Learned estimates of DFT results for real and hypothetical materials:

When monoclinic GeO6Pb2Zr (Pm, no. 6) is calculated with ML-r2SCAN, the CBM effective mass is 0.39 m_0. We ran ML-r²SCAN, quasi-harmonic to first order on orthorhombic HfSn (Pnma, no. 62) and found that its mean linear thermal expansion coefficient at 300 K from r2SCAN is 9.9 10⁻⁶/K. When PbTi0.25Ge0.75O3/Na0.5Ag0.5NbO3 on Ba0.5Pb0.5Zr0.5Ti0.5O3(001) is calculated with an ML model of a dielectric-dependent hybrid + spin-orbit coupling (remark: this method failed a lab check), the CBO (Na0.5Ag0.5NbO3 − PbTi0.25Ge0.75O3) is -0.16 eV. When non-crystalline Sb37Te36Ge27 is calculated with ML-r²SCAN+D3 (remark: a learned potential made the glass), the formation energy per atom (ΔE_f) is 0.05 eV per atom. We ran ML-r2SCAN on an YCu2 contact to CdZnTe2(110) and found that its interfacial energy is -0.59 J m⁻². When triclinic In2IrLi2NaO12Os2 (P-1, no. 2) is calculated with ML-r²SCAN and HSE06, the static dielectric constant κ is 23.4. When tetragonal CoPt9Zn2 (P4/mmm, no. 123) is calculated with ML-r2SCAN, the modulus of elasticity in shear is 85 GPa. We ran ML-r²SCAN with HSE06 band edges on nitrogen incorporated on the oxygen sublattice in monoclinic CuMgOSbSe2 (P21/m, no. 11) (remark: further charges may be stable) and found that its ε(0/-1) − E_v is 0.00 eV.